Approximate values: calculated results with some random noise added.

The table lists the approximate DFT-r2SCAN upper bound on the migration barrier (in all three dimensions) for N migration by the vacancy mechanism in HfO2 (P21/c, monoclinic, on O's site, paired with a vacancy of O, charge +1) as about 2.1 eV.
In this work, the upper bound on the migration barrier (in all three dimensions) for migration of the Sb interstitial in rutile SnO2 (+3 charge state) at the approximate DFT-r2SCAN level is 1.6 eV.
For migration of the Ru interstitial in rutile TiO2 (+2 charge state) (remark: The test that the top is a first-order saddle didn't settle), the approximate DFT-r2SCAN upper bound on the migration barrier (in all three dimensions) is about 2.80 eV.
The approximate DFT-r2SCAN value of the upper bound on the migration barrier (in all three dimensions) for migration of the Be interstitial in α-quartz GeO2 (+2 charge state) is 1.27 eV.
With approximate DFT-r2SCAN, the upper bound on the migration barrier (in all three dimensions) for migration of the Fe interstitial in bulk 2H-MoS2 (neutral, unpaired electrons: 2) (remark: By the program's test, r2SCAN's top is a crossing of two electronic states, and not a smooth saddle; In r2SCAN, at the highest saddle, 1.0 electrons are in levels that lie above the host's conduction edge or under 0.15 eV below it, so they may be the host's, and the defect may not hold this charge there) is about 3.50 eV.
In the approximate DFT-r2SCAN description of Co migration by the interstitial mechanism in WSe2 (P63/mmc, bulk 2H, charge +1, unpaired electrons: 2), the upper bound on the migration barrier (in all three dimensions) is about 1.90 eV.
